## C6H4CsWO3 [P21/c], missing carbon atom (v_C)
ML-r²SCAN+rVV10 with HSE06 band edges results
remark: further charges may be stable
(0/+) donor level above the valence band: 0.44 eV

## ordered ZnSe0.8S0.2 [R3m], yttrium dopant on a zinc site (Y_Zn)
ML-r²SCAN with HSE06 band edges results
remark: further charges may be stable
(0/+) donor level above the valence band: 2.44 eV

## LiBaLaSe3 [Cmcm], barium antisite on the lanthanum site (Ba_La)
ML-r²SCAN with HSE06 band edges results
remark: further charges may be stable
(0/+) donor level above the valence band: 0.25 eV

## CaSb2O4 [P21/m], fluorine dopant on an oxygen site (F_O)
ML-r²SCAN with HSE06 band edges results
remark: further charges may be stable
(0/+) donor level above the valence band: 2.67 eV

## KBiO2 [P63/mmc], calcium dopant on a potassium site (Ca_K)
ML-HSE06 results
remark: further charges may be stable
(0/+) donor level above the valence band: 2.55 eV

## ScVO2(SeO3)2 [P21/c], molybdenum dopant on a vanadium site (Mo_V)
ML-r²SCAN with HSE06 band edges results
remark: further charges may be stable
(0/+) donor level above the valence band: 2.49 eV

## LaCuO2 [R-3m], O vacancy
ML-HSE06 results
remark: further charges may be stable
(0/+) donor level above the valence band: 1.74 eV

## C13H14O3 [P-1], aluminum dopant on a carbon site (Al_C)
ML-HSE06 results
remark: further charges may be stable
(0/+) donor level above the valence band: 1.52 eV

## Sr2GeO3F2 [P4/nmm], Ge vacancy
ML-r²SCAN with HSE06 band edges results
remark: further charges may be stable
(0/+) donor level above the valence band: 1.37 eV

## spinel CdSc2Se4, scandium antisite on the cadmium site (Sc_Cd)
ML-HSE06 results
remark: further charges may be stable
(0/+) donor level above the valence band: 1.44 eV

## double perovskite lanthanum magnesium titanate, aluminum dopant on a magnesium site (Al_Mg)
ML-r²SCAN with HSE06 band edges results
remark: further charges may be stable
(0/+) donor level above the valence band: 4.30 eV

## Zn2OS [I-42d], nitrogen dopant on a sulfur site (N_S)
ML-r²SCAN with HSE06 band edges results
remark: further charges may be stable
(0/+) donor level above the valence band: 0.56 eV

## SnSb2 [P43212], Si on Sb's site
ML-r²SCAN with HSE06 band edges results
remark: further charges may be stable
(0/+) donor level above the valence band: 0.11 eV

## Cs3Y(PO4)2 [P21], cobalt dopant on an yttrium site (Co_Y)
ML-r²SCAN with HSE06 band edges results
remark: further charges may be stable
(0/+) donor level above the valence band: 1.09 eV

## palladium diphosphide [C2/c], selenium dopant on a phosphorus site (Se_P)
ML-HSE06 results
remark: further charges may be stable
(0/+) donor level above the valence band: 0.99 eV

## stannous selenide [Pnma], antimony dopant on a tin site (Sb_Sn)
ML-DD-RSH-CAM results
remark: further charges may be stable
(0/+) donor level above the valence band: 0.98 eV

## Zn3TeO2 [Cc], Te on Zn's site
ML-HSE06 results
remark: further charges may be stable
(0/+) donor level above the valence band: 0.93 eV

## BaMgSi [Pnma], missing silicon atom (v_Si)
ML-DD-RSH-CAM results
remark: further charges may be stable
(0/+) donor level above the valence band: 0.25 eV

## Sn3As4 [P63/m], missing arsenic atom (v_As)
ML-r²SCAN with HSE06 band edges results
remark: further charges may be stable
(0/+) donor level above the valence band: 0.31 eV

## γ-manganese tetraphosphide, silicon dopant on a phosphorus site (Si_P)
ML-r²SCAN with HSE06 band edges results
remark: further charges may be stable
(0/+) donor level above the valence band: 0.21 eV

## CdCaSn2As4 [I-4], missing cadmium atom (v_Cd)
ML-HSE06 results
remark: further charges may be stable
(0/+) donor level above the valence band: 0.27 eV

## MgAl2S4 [Pnma], Sc on Mg's site
ML-HSE06 results
remark: further charges may be stable
(0/+) donor level above the valence band: 3.16 eV

## Ba2CaAl2As4 [C2/m], La on Ba's site
ML-r²SCAN+rVV10 with HSE06 band edges results
remark: further charges may be stable
(0/+) donor level above the valence band: 0.78 eV

## Sr2HfTiO6 [P4mm], titanium antisite on the hafnium site (Ti_Hf)
ML-r²SCAN with HSE06 band edges results
remark: further charges may be stable
(0/+) donor level above the valence band: 0.51 eV